Estimates for ideal, clean interfaces

Calculations on titanium (0001) deposited on Ti-terminated titanium diboride (0001) with surrogate r²SCAN+rVV10 (remark: this method has passed no lab check, and failed one on pairs that react) yield a work of separation of 4.49 J m-2.

Calculations on P63/mcm Sc5Si3(10-10) on I4/mcm CuAl2(101) with surrogate r²SCAN+rVV10 yield a work of separation of 2.83 J m-2.

Calculations on orthorhombic nickel monosilicide (111)/trigonal neodymium oxide (01-11) with surrogate r²SCAN+rVV10 (remark: this method failed a lab check: work of separation) yield a work of separation of 1.53 J m-2.

Calculations on cubic sodium (100)/rhombohedral diyttrium carbide (10-14) with surrogate r²SCAN+rVV10 yield a work of separation of 0.67 J m-2.

With surrogate r²SCAN+rVV10, we obtain for iridium (111) deposited on niobium nitride (001) (remark: this method has passed no lab check, and failed one on pairs that react) a work of separation of 3.76 J m-2.

With surrogate r²SCAN+rVV10, we obtain for P6/mmm LaCu2(0001) on F-43m GaSb(111)A (remark: this method failed a lab check: work of separation) a work of separation of 2.17 J m-2.

Calculations on hexagonal Pt2Si3 (10-10)/cubic ScPt3 (100) with surrogate r²SCAN+rVV10 yield a work of separation of 3.54 J m-2.

With surrogate r²SCAN+rVV10, we obtain for trigonal lanthanum oxide (0001)/trigonal beryllium fluoride (10-10) a work of separation of 1.51 J m-2.